Surrogate-model predictions

Within surrogate r²SCAN+rVV10, P4/mbm Mo3B2(100) on Im-3m Cs(110) is found to have an ideal work of separation of 0.9 J/m2.
Fm-3m Ir(111) on Pm-3m YPd3(110) was studied in surrogate r²SCAN+rVV10, where its ideal work of separation equals 3.65 J/m2.
Within surrogate r²SCAN+rVV10, P-3m1 HfTe2(0001) on Pm-3n V3Sb(110) is found to have an ideal work of separation of 2.23 J/m2.
Within surrogate r²SCAN+rVV10, ScPd3 (110) (Pm-3m)/CoGe2 (110) (Cmce) is found to have an ideal work of separation of 3.23 J/m2.
Within surrogate r²SCAN+rVV10, ZrN (100) (Fm-3m)/TiGa3 (101) (I4/mmm) is found to have an ideal work of separation of 1.87 J/m2.
Within surrogate r²SCAN+rVV10, CoSi2 (111) (Fm-3m)/Nb3S4 (11-20) (P63/m) is found to have an ideal work of separation of 1.14 J/m2.
Within surrogate r²SCAN+rVV10, VNi3 (112) (I4/mmm)/TiGe2 (010) (Fddd) is found to have an ideal work of separation of 3.55 J/m2.
Within surrogate r²SCAN+rVV10, P63/mmc NbSe2(0001) on P42/ncm AuBr(001) (remark: this method failed a lab check: work of separation) is found to have an ideal work of separation of 0.26 J/m2.